Source of all values: a machine-learned model estimating the named method's output, not calculations or measurements. Some random noise has been added.

Next is the Pd(001)/Y2SiO5(-111) (X2 oxyorthosilicate structure) stack with Cr at 2.6 atoms per nm² between the layers (remark: this method failed a lab check: a work of adhesion's change between two substrates), where ML-r2SCAN+rVV10 puts the relaxed work of adhesion at 1.2 J/m2.
In the case of Te on the Ge sublattice at the boundary between Ge(110) and a film of In (remark: an idealized interface), the solute segregation energy (energy with the dopant at its preferred interface site less that with it in the semiconductor) from ML-r2SCAN is about -2.3 eV.
With the ML-r2SCAN+rVV10 functional, the impurity-modified work of separation for the Tl(0001)/NbB(111) (CrB structure) junction incorporating Cl at 0.88 monolayer coverage (remark: this method has passed no lab check, and failed one on pairs that react) works out to 0.7 J/m2.
Within ML-r2SCAN, the dopant segregation energy for the Ag interstitial at the buried interface of CoAl-covered Si(001) (remark: an idealized interface) comes to about -2.14 eV.
At the ML-r2SCAN level, the best-site segregation energy for one Zn atom in place of a host Ge atom where Er3Si5 (AlB2 type with ordered vacancies) meets Ge(001) (remark: an idealized interface) is -1.2 eV.
ML-HSE06 | a single O interstitial as a nearest neighbour of Nb on the Ge sublattice in SiGe, ordered as zinc blende (the real alloy is random) | neutral-pair binding energy (positive when the pair is more stable than its separate neutral parts) | 2.0 eV
For Au(111) on PdSi(111) (MnP structure) with an amount of O equivalent to 2/3 ML where the two meet (remark: not checked against measurements), the relaxed separation work expected from ML-r2SCAN is 0.5 J/m².
